Machine-learning estimates for known or invented materials (not calculations)

We ran ML-DFT-r2SCAN on GeB2S4 (space group Cccm) and found that its effective mass of holes in the c direction is 0.67 mₑ.
When KCaF$_3$ (space group R3m, #160) is calculated with ML-DFT-r2SCAN, the effective mass of holes in the c direction is 5.1 mₑ.
We ran ML-DFT-r2SCAN on NaAlCd2O4 (space group I4/mmm) and found that its effective mass of holes in the c direction is 2.41 mₑ.
When Zr$_2$Mg$_2$CaO$_7$ (space group Cmc2$_1$, #36) is calculated with ML-DFT-r2SCAN, the effective mass of holes in the c direction is 2.60 mₑ.
When TiCs$_4$Se$_4$ (space group P4$_2$/nmc, #137) is calculated with ML-r²SCAN+rVV10, the effective mass of holes in the c direction is 5.5 mₑ.
When BaZrP$_2$O$_8$ (space group P$\bar{3}$, #147) is calculated with ML-DFT-r2SCAN, the effective mass of holes in the c direction is 5.2 mₑ.
When ReTl$_2$Br$_5$F (space group I4mm, #107) is calculated with ML-r²SCAN+rVV10, the effective mass of holes in the c direction is 2.72 mₑ.
When K2BaCeF8 (space group I-4m2) is calculated with ML-DFT-r2SCAN, the effective mass of holes in the c direction is 10.0 mₑ.
When Ca2LaIO6 (space group R-3) is calculated with ML-DFT-r2SCAN, the effective mass of holes in the c direction is 2.95 mₑ.
When lithium scandium tetrafluoride (space group Pbcn, #60) is calculated with ML-DFT-r2SCAN, the effective mass of holes in the c direction is 8.5 mₑ.
When Nb$_2$CaSr$_3$O$_9$ (space group P2$_1$/c, #14) is calculated with ML-DFT-r2SCAN, the effective mass of holes in the c direction is 7.3 mₑ.
When Sr$_2$TeSe (space group R$\bar{3}$m, #166) is calculated with ML-r²SCAN+rVV10, the effective mass of holes in the c direction is 1.16 mₑ.